Formula; Symmetry; Method; G [GPa]
Bi2Na2Se2Te; I4/mmm; ML-r²SCAN+rVV10; 16.9
Ni15S32; C2/m; ML-r2SCAN; 39.2
Na2SnIr2S6; C2/m; ML-r2SCAN; 32.4
BiFPbS2; P2; ML-r²SCAN+rVV10; 17.7
B2KO6U; R-3; ML-r2SCAN; 29.2
N8Pr21Tl7W8; P4/mmm; ML-r2SCAN; 48.4
Fe10Re3Sc2Y6Zr9; R-3m; ML-r2SCAN; 43.4
C18Cl2N2Na32O4; P-1; ML-r²SCAN+rVV10; 15.2
Ca2LaGaO; P4/mmm; ML-r2SCAN; 46.3
KBa4Sb3O; I4/mcm; ML-r²SCAN+U; 18.7
C3Ca3IrN3; P63/m; ML-r2SCAN; 24.3
Ac2K3Se6Y; C2/m; ML-r²SCAN+rVV10; 21.9